Nb4CoSi4Mo12Ir3 (Amm2) by ML-r²SCAN -> absorption of a small sphere in water (400 to 700 nm) 9.1 μm²/μm³
Ba2Rh4Sn3Si (P4/nmm) by ML-r²SCAN -> absorption of a small sphere in water (400 to 700 nm) 24.6 μm²/μm³
Y2Ru2Ge2C (C2/m) by ML-r²SCAN -> absorption of a small sphere in water (400 to 700 nm) 13.8 μm²/μm³
BeSn2Bi (P21/m) by ML-r2SCAN+rVV10 -> absorption of a small sphere in water (400 to 700 nm) 10.2 μm²/μm³